Approximate values from a learned model

Cu₃Au(111) on a GeO₂(110) (rutile structure) substrate was studied in ML-r2SCAN+rVV10 (remark: this method failed a lab check), where its interfacial work of separation equals 1.16 J/m2.